Surrogate-model predictions

formula & method & remark & work of separation [J/m²] \\
\hline
orthorhombic RuGa₂(001) deposited on tetragonal AlInAs₂(100) [zincblende (110)] & surrogate r2SCAN+rVV10 & - & 1.7 \\
cubic Yb(100) deposited on orthorhombic SrBi₂Ta₂O₉(100) & surrogate r2SCAN+rVV10 & this method failed a lab check: work of separation & 2.5 \\
orthorhombic Nb₂B₃(010) deposited on cubic InP(110) & surrogate r2SCAN+rVV10 & this method failed a lab check: work of separation & 2.6 \\
L12-ordered CuAu₃(110) deposited on orthorhombic SrHfO₃(001) & surrogate r2SCAN+rVV10 & this method failed a lab check: work of separation & 1.5 \\
cubic TaIr₃(100) deposited on tetragonal W₂B(001) & surrogate r2SCAN+rVV10 & - & 7.3 \\
tetragonal BaO₂(001) deposited on orthorhombic ZnAs(001) & surrogate r2SCAN+rVV10 & - & 0.4 \\
Pb(001) on V-terminated SrVO₃(001) & surrogate r2SCAN+rVV10 & this method has passed no lab check, and failed one on pairs that react & 0.6 \\
cubic Mg₂Sn(111) deposited on monoclinic NdSe₂(10-2) & surrogate r2SCAN+rVV10 & - & 0.9 \\
orthorhombic AuSn₄(001) deposited on ζ-Fe2N-type V₂C(010) & surrogate r2SCAN+rVV10 & - & 2.7 \\
P42/mnm TiO2(100) on Pbam Ca2SnO4(010) & surrogate r2SCAN+rVV10 & - & 0.8 \\
rhombohedral KSmS₂(0001) deposited on rhombohedral Sb₂Te₂Se(0001) & surrogate r2SCAN+rVV10 & - & 0.3 \\
Ce(111) on polar orthorhombic hafnia-type ZrO₂(210) & surrogate r2SCAN+rVV10 & this method failed a lab check: a work of adhesion's change between two substrates & 1.8 \\
hexagonal Co(10-11) deposited on zircon-type CaCrO₄(110) & surrogate r2SCAN+rVV10 & this method failed a lab check: work of separation & 1.4 \\
In(101) on MgO(001) & surrogate r2SCAN+rVV10 & this method failed a lab check: a work of adhesion's change between two substrates & 0.4 \\
Ag(111) on GaN(11−20) & surrogate r2SCAN+rVV10 & this method failed its lab check & 1.2 \\
CoAl(110) on rutile-type TiO₂(110) & surrogate r2SCAN+rVV10 & this method failed a lab check: a work of adhesion's change between two substrates & 1.3 \\
trigonal HfTe₂(0001) deposited on rhombohedral Sb(0001) & surrogate r2SCAN+rVV10 & - & 0.3 \\
P63/mmc Sr(0001) on Fm-3m HfO2(111) & surrogate r2SCAN+rVV10 & this method failed a lab check: work of separation & 1 \\
Fd-3m ZnAl2O4(110) on Immm Na2PtO2(001) & surrogate r2SCAN+rVV10 & - & 1.5 \\
body-centered cubic V(100) deposited on monoclinic Ni₃Sn₄(100) & surrogate r2SCAN+rVV10 & - & 3.8 \\
orthorhombic Pd₃B(001) deposited on orthorhombic CdP₂(100) & surrogate r2SCAN+rVV10 & this method failed a lab check: work of separation & 1.7 \\
In(101) on ZnGa₂O₄(001) & surrogate r2SCAN+rVV10 & this method failed a lab check: a work of adhesion's change between two substrates & 0.9 \\
AlB2-type ThNi₂(10-11) deposited on orthorhombic PdSi(101) & surrogate r2SCAN+rVV10 & - & 2.8 \\
hexagonal Pt₂B(0001) deposited on cubic C(110) & surrogate r2SCAN+rVV10 & this method failed a lab check: work of separation & 3.4 \\
cubic ZrC(100) deposited on cubic InP(110) & surrogate r2SCAN+rVV10 & this method failed a lab check: work of separation & 1 \\
orthorhombic GeS(001) deposited on cubic Rb₂Te(110) & surrogate r2SCAN+rVV10 & - & 0.4 \\
cubic RuAl(111) deposited on trigonal CaZn₂As₂(0001) & surrogate r2SCAN+rVV10 & this method failed a lab check: work of separation & 3.5 \\
Fm-3m NbN(100) on R-3c TeO3(10-11) & surrogate r2SCAN+rVV10 & this method failed a lab check: work of separation & 4.9 \\
P2/c GdTaO4(010) on P-3m1 Pr2O2S(0001) & surrogate r2SCAN+rVV10 & - & 1.3 \\
tetragonal LaCuOSe(101) deposited on hexagonal CaIn₂P₂(10-12) & surrogate r2SCAN+rVV10 & - & 1.4 \\
cubic Ir(110) deposited on tetragonal Th₂N₂Te(102) & surrogate r2SCAN+rVV10 & this method failed a lab check: work of separation & 2.3 \\
cubic VN(100) deposited on orthorhombic Nb₂B₃(010) & surrogate r2SCAN+rVV10 & - & 3 \\